Task: estimate the ML-r2SCAN result for Y2MgAg4Sn3 (P-4m2).
Answer: plasma energy ħω_p 3.95 eV

Task: estimate the ML-r2SCAN result for Lu6Mg2Co5Ir5 (Pm).
Answer: plasma energy ħω_p 2.23 eV

Q: What does ML-r²SCAN+rVV10 give for Te12PdPtAu (P-43m)?
A: The bulk elastic modulus is 56 GPa.

Task: estimate the ML-DD-r²SCANH with spin-orbit coupling result for NaFeI2 (P3m1).
Answer: predicted energy gap 2.77 eV

Task: estimate the ML-r²SCAN+rVV10 with HSE06 band edges result for monolayer WSi2N4 on Mo(111) (remark: this method failed a lab check).
Answer: Schottky barrier height for electrons 0.26 eV

Task: estimate the ML-r²SCAN+rVV10 result for glassy Si0.18As0.3Sb0.11Se0.41 (remark: a learned potential made the glass).
Answer: elastic modulus 18.5 GPa

Q: What does ML-r²SCAN+rVV10 give for the AlO2 bilayer (remark: this method failed a lab check)?
A: The W_sep is 0.451 J/m^2.

Q: What does ML-r2SCAN give for CaLaAlHfO6 (P21)?
A: The ΔE_f is -3.62 eV atom⁻¹.

Q: What does ML-r2SCAN give for TiV2Tc2Ru (110) (Cmmm)?
A: The vacuum work function is 4.07 eV.

Task: estimate the ML-r2SCAN result for Cs2HfH6 (Ama2).
Answer: hole effective mass 1.92 mₑ

Task: estimate the ML-r²SCAN+rVV10 with HSE06 band edges result for the NiAl(110)/TiO2(001) (anatase type) interface.
Answer: Schottky barrier height for electrons 0.11 eV

Q: What does ML-r²SCAN+rVV10 give for glassy titanium aluminum oxynitride (Al/(Ti+Al) = 0.24, N/(N+O) = 0.7) (remark: a learned potential made the glass)?
A: The gravimetric density is 3.98 g/cm^3.

Q: What does ML-r²SCAN+rVV10 with HSE06 band edges give for the BaMg2Sb2(0001) (P-3m1)/InAs(110) (F-43m) interface?
A: The valence-band offset (film minus the substrate) is 0.12 eV.

Q: What does ML-r2SCAN give for Ta3Pt on amorphous HfO2 (remark: a learned potential made the glass)?
A: The work per unit area to separate the interface without relaxation is 3.34 J/m^2.

Task: estimate the ML-r2SCAN result for amorphous Hf52In40Sb8 oxide (remark: a learned potential made the glass).
Answer: low-frequency dielectric constant 17.6

Task: estimate the ML-r2SCAN result for Zr7O2 (100) (P21/c).
Answer: vacuum work function 3.35 eV

Task: estimate the ML-r²SCAN+rVV10 result for Nb2Ni5Te6 (P-1).
Answer: ΔE_f -0.33 eV atom⁻¹

Q: What does ML-r2SCAN give for Pt2Te3 (R-3m)?
A: The ΔE_f is -0.40 eV atom⁻¹.

Q: What does ML-PBEsol+U give for Na3S2O7 (Imma)?
A: The electronic contribution to the dielectric constant is 2.28.

Task: estimate the ML-r²SCAN+rVV10 result for Tl2UGeSe4 (P2/m).
Answer: bulk elastic modulus 41.3 GPa

Task: estimate the ML-r²SCAN+rVV10 result for LaAuBi (150) (Cmcm).
Answer: vacuum work function 3.66 eV

Q: What does ML-r²SCAN+rVV10 with HSE06 band edges give for substitutional Al on the Ge site in germanium diselenide (I-42d) (remark: further charges may be stable)?
A: The transition level ε(0/-) measured from the VBM is 0.41 eV.

Q: What does ML-r²SCAN+U give for Lu3Al2VO9 (C2/m)?
A: The hole effective mass is 15.1 mₑ.

Task: estimate the ML-r²SCAN+rVV10 result for C15H10ClNO2 (P-1).
Answer: electron effective mass 6.7 mₑ